Estimates for ideal, clean interfaces

Formula, Functional, Interface separation energy [J m⁻²]
Ia-3 Dy2O3(110) on P-43m Cu3TaS4(110), surrogate r2SCAN+rVV10, 1.02
Pnma ZrGe(010) on C2/m NbTe2(10-1), surrogate r2SCAN+rVV10, 1.18